Estimated by a model fitted to DFT

estimated r²SCAN+rVV10 predicts that Cmmm BiTi8O7(010) on I41/amd YSi2(101) has a separation work of 1.57 J m⁻².
estimated r²SCAN+rVV10 predicts that a film of Al(111) (Fm3̄m) on RhF₃(101̄4) (R3̄c) (remark: this method failed a lab check: work of separation) has a separation work of 3.89 J m⁻².
estimated r²SCAN+rVV10 predicts that a film of Ni₂Ge(101) (Pnma) on TiAl(001) (P4/mmm) has a separation work of 4.21 J m⁻².
estimated r²SCAN+rVV10 gives a film of DyH₂(110) (Fm3̄m) on CuGaTe₂(110) (I4̄2d) (remark: this method failed a lab check: work of separation) a separation work of 1.09 J m⁻².
estimated r²SCAN+rVV10 gives Pnma IrGe(001) on P6/mmm LaZn5(10-10) a separation work of 3.08 J m⁻².
estimated r²SCAN+rVV10 gives a film of ScRh₃(110) (Pm3̄m) on K₂O(111) (Fm3̄m) (remark: this method failed a lab check: work of separation) a separation work of 1.08 J m⁻².
estimated r²SCAN+rVV10 predicts that a film of Ca₄Al₆O₁₃(100) (I4̄3m) on ZnCl₂(010) (Pna2₁) has a separation work of 0.78 J m⁻².
estimated r²SCAN+rVV10 gives Pa-3 PdAs2(100) on Im-3m Mo(110) a separation work of 3.45 J m⁻².